Machine-learning estimates, not calculations

NbN(10-11) [P-6m2]/TaN(10-10) [P-62m] interface by surrogate r2SCAN+rVV10 → work of separation per unit area 4.4 J/m²
I-4 Ni3P(110) on Pm-3m TmIn3(100) by surrogate r2SCAN+rVV10 → work of separation per unit area 2.5 J/m²
Ti2O(01-11) [P-3m1]/Ti5Se4(110) [I4/m] interface by surrogate r2SCAN+rVV10 → work of separation per unit area 1.8 J/m²
ScAl3(111) [Pm-3m]/V2C(110) [Pbcn] interface by surrogate r2SCAN+rVV10 → work of separation per unit area 3.5 J/m²
NaBr(110) [Fm-3m]/ZrO2(110) [Pca21] interface by surrogate r2SCAN+rVV10 → work of separation per unit area 0.8 J/m²
Zr(0001)/GaN(11−20) (wurtzite structure) by surrogate r2SCAN+rVV10 (remark: this method failed its lab check) → interface separation energy 3.2 J/m²
Hf(0001) [P63/mmc]/AuSn(0001) [P63/mmc] interface by surrogate r2SCAN+rVV10 → work of separation per unit area 3.4 J/m²
Nb(110) [Im-3m]/Pt3Si(10-1) [C2/m] interface by surrogate r2SCAN+rVV10 → work of separation per unit area 4.3 J/m²
CoGa(110) [Pm-3m]/CuSbS2(001) [Pnma] interface by surrogate r2SCAN+rVV10 (remark: this method failed a lab check: work of separation) → work of separation per unit area 1.1 J/m²
BaSiN2(010) [Cmce]/SrCeN2(10-14) [R-3m] interface by surrogate r2SCAN+rVV10 → work of separation per unit area 0.6 J/m²
Bi2Ir2O7(111) [Fd-3m]/GeS(100) [Pnma] interface by surrogate r2SCAN+rVV10 (remark: this method failed a lab check: work of separation) → work of separation per unit area 1.2 J/m²
Ti4O5(100) [I4/m]/PrMg2(100) [Fd-3m] interface by surrogate r2SCAN+rVV10 → work of separation per unit area 2.3 J/m²
V2B3(010) [Cmcm]/Ag(110) [Fm-3m] interface by surrogate r2SCAN+rVV10 → work of separation per unit area 3 J/m²
MgB2(0001) [P6/mmm]/TlBiTe2(0001) [R-3m] interface by surrogate r2SCAN+rVV10 (remark: this method failed a lab check: work of separation) → work of separation per unit area 0.7 J/m²
TiB2(10-11) [P6/mmm]/YGa2(0001) [P6/mmm] interface by surrogate r2SCAN+rVV10 → work of separation per unit area 2.7 J/m²
Na3P(0001) [P63/mmc]/GaGeTe(0001) [R-3m] interface by surrogate r2SCAN+rVV10 → work of separation per unit area 0.3 J/m²
Cd(10-10) [P63/mmc]/PdSi(011) [Pnma] interface by surrogate r2SCAN+rVV10 → work of separation per unit area 1.8 J/m²
Mn2Au(001) [I4/mmm]/Rb3AuO(110) [Pm-3m] interface by surrogate r2SCAN+rVV10 (remark: this method failed a lab check: work of separation) → work of separation per unit area 1 J/m²
Pm-3m ZrRh3(100) on Cmcm CaAg(001) by surrogate r2SCAN+rVV10 → work of separation per unit area 3 J/m²
I4/mcm Co2B(110) on P63/mmc Na3Sb(10-10) by surrogate r2SCAN+rVV10 (remark: this method failed a lab check: work of separation) → work of separation per unit area 1.7 J/m²
YSi2(001) [I41/amd]/Ta(110) [Im-3m] interface by surrogate r2SCAN+rVV10 → work of separation per unit area 4.4 J/m²
Fm-3m KF(100) on P21/m ZrSe3(001) by surrogate r2SCAN+rVV10 → work of separation per unit area 0.2 J/m²
CuAu3(111) [Pm-3m]/K2Te(111) [Fm-3m] interface by surrogate r2SCAN+rVV10 (remark: this method failed a lab check: work of separation) → work of separation per unit area 0.6 J/m²
K(110)/CoSi(001) (FeSi structure) by surrogate r2SCAN+rVV10 (remark: this method has passed no lab check, and failed one on pairs that react) → interface separation energy 1.3 J/m²